Machine-learning estimates, not calculations

At the ML-r2SCAN+rVV10 level, a TbMg(100) [Pm-3m]/LiCl(100) [Fm-3m] junction (remark: this method failed a lab check: work of separation) shows a work of separation of 0.63 J/m².
At the ML-r2SCAN+rVV10 level, P63/mmc Os(10-10) on Cmcm TiSi2(021) shows a work of separation of 4.5 J/m².
According to ML-r2SCAN+rVV10, a Hf2N2S(0001) [P-3m1]/MgTe2O5(010) [Pbcn] junction has a work of separation of 1.34 J/m².
According to ML-r2SCAN+rVV10, a MoTe2(0001) [P63/mmc]/NaYS2(0001) [R-3m] junction has a work of separation of 0.27 J/m².
According to ML-r2SCAN+rVV10, a BaWO4(112) [I41/a]/ZnAl2Se4(100) [I-4] junction has a work of separation of 0.43 J/m².
According to ML-r2SCAN+rVV10, a Fe(110) [Im-3m]/SnSe(100) [Pnma] junction (remark: this method failed a lab check: work of separation) has a work of separation of 1.89 J/m².
At the ML-r2SCAN+rVV10 level, Ti(0001) on MgAl2O4(001) (spinel structure) (remark: this method failed a lab check: a work of adhesion's change between two substrates) shows a work of separation of 1.57 J/m².
At the ML-r2SCAN+rVV10 level, Fd-3m TiW(100) [bcc (100)] on R-3c Ni3C(10-14) shows a work of separation of 5.14 J/m².
At the ML-r2SCAN+rVV10 level, Zr(0001) on SnO(001) (litharge structure) (remark: this method failed a lab check: a work of adhesion's change between two substrates) shows a work of separation of 1.53 J/m².
At the ML-r2SCAN+rVV10 level, a Pt2Ge(10-11) [P-62m]/Ag2GeS3(110) [Cmc21] junction (remark: this method failed a lab check: work of separation) shows a work of separation of 1.57 J/m².
According to ML-r2SCAN+rVV10, a TaNi3(010) [Pmmn]/RuO2(100) [P42/mnm] junction has a work of separation of 4.05 J/m².
According to ML-r2SCAN+rVV10, a TmMg(100) [Pm-3m]/Ti3InN(100) [Pm-3m] junction has a work of separation of 2.59 J/m².
At the ML-r2SCAN+rVV10 level, a ThOS(001) [P4/nmm]/SrHfO3(010) [Pnma] junction shows a work of separation of 0.97 J/m².
At the ML-r2SCAN+rVV10 level, a Cs(100) [Im-3m]/Ti2AlN(0001) [P63/mmc] junction shows a work of separation of 0.97 J/m².
According to ML-r2SCAN+rVV10, a TiAlN2(001) [P4/mmm] [rock salt (100)]/C(0001) [P63/mmc] junction has a work of separation of 0.83 J/m².
According to ML-r2SCAN+rVV10, a ScAlN2(100) [Pmc21] [wurtzite (11-20)]/4H SiC(10-10) junction has a work of separation of 2.54 J/m².
According to ML-r2SCAN+rVV10, a film of Cu(001) on scheelite-structured CaWO4(112) (remark: this method failed a lab check: a work of adhesion's change between two substrates) has a work of separation of 0.78 J/m².
According to ML-r2SCAN+rVV10, a LiGa(100) [Fd-3m]/Ni3Sn4(001) [C2/m] junction has a work of separation of 1.56 J/m².
At the ML-r2SCAN+rVV10 level, a Ti3AlN(111) [Pm-3m]/NiPS3(001) [C2/m] junction (remark: this method failed a lab check: work of separation) shows a work of separation of 2.59 J/m².
At the ML-r2SCAN+rVV10 level, a film of Nb(110) on Co2Si-structured Ni2Si(100) (remark: this method has passed no lab check, and failed one on pairs that react) shows a work of separation of 4.15 J/m².
According to ML-r2SCAN+rVV10, an YN(100) [Fm-3m]/ZrO2(001) [P42/nmc] junction has a work of separation of 1.68 J/m².
According to ML-r2SCAN+rVV10, a PtSn2(110) [Fm-3m]/Ca2AsI(10-14) [R-3m] junction (remark: this method failed a lab check: work of separation) has a work of separation of 0.71 J/m².
According to ML-r2SCAN+rVV10, a SmRh(100) [Pm-3m]/Nb3Te(110) [Pm-3n] junction has a work of separation of 4.54 J/m².
At the ML-r2SCAN+rVV10 level, a film of Ir(111) on Sr-ended cubic perovskite-structured SrMoO3(001) (remark: this method has passed no lab check, and failed one on pairs that react) shows a work of separation of 1.73 J/m².